Machine-learning estimates for materials that may not exist (not first-principles results).

[ML-r2SCAN+rVV10] Na6Au2Se(001) surface (Immm, orthorhombic): vacuum work function = 2.43 eV